Output of a DFT surrogate for materials that may not exist (not calculations).

ML-r²SCAN+rVV10 run on La2O2S(0001) grown on Si(100) (remark: this method failed a lab check) finished: work of separation = 1.23 J m⁻²
ML-r²SCAN+rVV10 run on P213 CoSi(110) on Pnma Cr3C2(001) (remark: this method failed a lab check) finished: work of separation = 4.12 J m⁻²
ML-r²SCAN+rVV10 run on Ag(100) grown on Na3P(0001) (remark: this method failed a lab check) finished: work of separation = 0.73 J m⁻²
ML-r²SCAN+rVV10 run on Bi2Se3(0001) grown on PdCoO2(01-12) (remark: this method failed a lab check) finished: work of separation = 0.57 J m⁻²